amorphous lanthanum-arsenic-selenium (54 at.% La, 25 at.% As and 21 at.% Se) by ML-r2SCAN (remark: a learned potential made the glass) → static dielectric constant ε$_0$ 23
(105) Hf$_2$ThAgW$_2$ surface [#139] by ML-r²SCAN+rVV10 → workfunction 3.8 eV
Im-3m Ta(110) on Cmcm InPO4(112) by ML-r²SCAN+rVV10 with HSE06 band edges (remark: this method failed a lab check) → barrier height Φ$_{Bn}$ 0.8 eV
(21$\bar{3}$0) ErPtSn surface [#189] by ML-r2SCAN → γ$_{surf}$ 1.3 J m-2
Ti$_3$Ni$_5$ [#55], paired Ni-on-Ti and Ti-on-Ni antisites, charge: 0 by ML-r2SCAN → energy required to interchange two atoms on nearby lattice sites 1.0 eV
Sn3Al on amorphous ZrO2 by ML-r2SCAN (remark: a learned potential made the glass; this method failed a lab check) → effective metal work function 3.9 eV
cobalt aluminide (110)–yttrium disilicate (111) interface by ML-r²SCAN+rVV10 with HSE06 band edges → barrier height Φ$_{Bn}$ 2.4 eV
nickel nitride (0001)/erbium(0001) by ML-r²SCAN+rVV10 (remark: this method failed a lab check) → ideal work of separation 4.5 J m-2
In2AgI2Br6 [C2/m] by ML-HSE06 → predicted bandgap energy 0.8 eV
Gd$_3$BO$_6$ [#36] by ML-r2SCAN → mean linear CTE at 300 K 9 ppm/°C
LaTh$_2$Ru$_3$ [#59] by ML-r2SCAN → bulk modulus B$_0$ 97 GPa
I41/amd ThCl4(001) on R-3c IrF3(0001), fit 2 by ML-r²SCAN+rVV10 (remark: this method failed a lab check) → ideal work of separation 1.5 J m-2
Ni(001) on Sr2TiO4(001) (K2NiF4 structure) by ML-r²SCAN+rVV10 (remark: this method failed a lab check) → ideal work of separation 1.3 J m-2
Lu5Si3 on H-terminated diamond(111) by ML-r2SCAN → interface energy per unit area 0.5 J m-2
film of a-Ti$_{0.8}$Al$_{0.2}$O$_{1.63}$N$_{0.18}$ on 4H-SiC by ML-r²SCAN with hybrid band edges (remark: a learned potential made the glass; this method failed a lab check) → electron barrier height -0.5 eV
amorphous Te87Hf13 oxide by ML-r²SCAN+rVV10 (remark: a learned potential made the glass) → energy of formation -1.4 eV atom⁻¹
VWRuPt [Pmmm], (110) surface by ML-r2SCAN → workfunction 4.5 eV
Cr(110) on MgB2(10−11) (aluminium diboride structure) by ML-r²SCAN+rVV10 (remark: this method failed a lab check) → ideal work of separation 3.4 J m-2
lanthanum orthotellurate [#31], La vacancy (V$_\text{La}$) by ML-r²SCAN with HSE06 band edges (remark: further charges may be stable) → (+1/0) defect level above the top of the valence band 1.5 eV
RaSr2S3 [P-3m1], (0001) surface by an ML model of the study of adsorption in HSE06 (starting from r²SCAN's structures) → energy of adsorption of CO from the Heyd–Scuseria–Ernzerhof (HSE06) functional -0.4 eV
TiZrC$_2$ [#150] by ML-HSE06 → predicted bandgap energy 0.0 eV
La2MoAuMg [I4/mmm] by ML-r2SCAN → predicted bandgap energy 0.0 eV
In$_2$AsP(110) contacted by tantalum trialuminide by ML-r2SCAN → interface energy per unit area 1.2 J m-2
germanium(111) contacted by zirconium monogermanide by ML-r2SCAN → interface energy per unit area 0.9 J m-2
nickel monoaluminide (110)–calcium tungstate (112) interface by ML-r²SCAN+rVV10 (remark: this method failed a lab check) → ideal work of separation 0.6 J m-2
Si0.28125Ge0.71875/Hg0.0625Zn0.5Cd0.4375S on Si0.6875Ge0.3125(001) by ML-HSE06+SOC (remark: this method failed a lab check) → E$_v$(Si$_{0.28125}$Ge$_{0.71875}$) - E$_v$(Hg$_{0.0625}$Zn$_{0.5}$Cd$_{0.4375}$S) 1.7 eV
BaZn4O8 [C2/m] by ML-r²SCAN+U → effective mass of electrons 1.2 mₑ
amorphous Si68Al32 oxynitride with 23% N by ML-r²SCAN+rVV10 (remark: a learned potential made the glass) → energy of formation -2.5 eV atom⁻¹
Tl2PbSe2 [P-3m1] by ML-HSE06 → predicted bandgap energy 0.4 eV
(100) SrAu$_4$B$_4$ surface [#86] by ML-RPBE → RPBE E$_{ad}$(OH) -1.0 eV
amorphous iron-cobalt-boron (40 at.% Fe, 22 at.% Co and 38 at.% B) by ML-r2SCAN (remark: a learned potential made the glass) → energy of formation 0.0 eV atom⁻¹
ScIrGa [Pnma] by ML-r2SCAN → predicted bandgap energy 0.0 eV